Machine-learning estimates, not calculations

zinc-blende BAs, B-vacancy-assisted migration of B-site Sr, q = -2; surrogate r2SCAN; migration barrier 3.78 eV